Machine-learning estimates, not calculations

Crystal, Symmetry, Case, Functional, Remark, Result
4H-SiC, P63mc, "vanadium (V, which isn't a vacancy) on C's site next to a vacancy of Si", surrogate HSE06, -, binding energy (positive if they attract) (vanadium_C(0) + v_Si(-1) → vanadium_C–v_Si(-1)) 4.73 eV
HfZrO4, Pc, "As substituting for Zr and N at a site normally held by O on neighbouring sites, an ordered alloy", surrogate HSE06, -, energy gain upon As_Zr(+1) + N_O(+3) → As_Zr–N_O(+4) 1.03 eV
monoclinic HfO2, -, "interstitial vanadium diffusion, doubly positive", surrogate r2SCAN, -, migration barrier 2.93 eV
β-Ga2O3, -, vacancy-mediated C_Ga (V_Ga partner) in charge state -2, surrogate r2SCAN, -, rate-limiting migration barrier 2.74 eV
corundum (Al2O3), -, complex of substitutional C on the O site and a single Li atom replacing Al at nearest-neighbour separation, estimated HSE06, -, binding energy of the complex formed via C_O(-1) + Li_Al(-2) → C_O–Li_Al(-3) -1.32 eV
wurtzite GaN, P63mc, "complex of zirconium replacing a gallium atom and an extra, interstitial gallium atom", estimated HSE06, -, stabilization energy of the pair in Zr_Ga(+1) + Ga_i(+3) → Zr_Ga–Ga_i(+4) -0.98 eV
monoclinic ZrO2, P21/c, complex of the Cl_i defect and Y occupying one Zr site at nearest-neighbour separation, surrogate HSE06, -, stabilization energy of the pair in Y_Zr(-1) + Cl_i(+1) → Y_Zr–Cl_i(0) 0.58 eV
alpha-quartz SiO₂, -, vanadium in an interstitial position paired with a nitrogen substitutional on oxygen, surrogate hybrid DFT (HSE06), shallow levels aren't counted, donor level (+/0) below E_c 3.1 eV
zinc-blende SiGe, -, "F occupying one Ge site next to substitutional S on the Si site, an ordered alloy", ML-estimated HSE06, -, reaction energy gain for F_Ge(+1) + S_Si(0) → F_Ge–S_Si(+1) 2.32 eV
zinc-blende GaAs, -, Ag on the Ga sublattice with Se at a site normally held by As as its nearest neighbour, estimated HSE06, -, association energy for Ag_Ga(-2) + Se_As(+1) → Ag_Ga–Se_As(-1) 0.93 eV
BN, -, "mobile interstitial Al carrying total charge 0, hexagonal", ML-predicted r2SCAN, -, long-range migration barrier 0.37 eV
wurtzite AlN, -, La_Al-V_N pair, surrogate HSE06, -, binding energy (positive if they attract) (La_Al(0) + v_N(-2) → La_Al–v_N(-2)) 2.22 eV
c-In2O3, -, nearest-neighbour configuration of the C interstitial and the In monovacancy, ML-HSE06, -, binding energy of the +2 complex 4.94 eV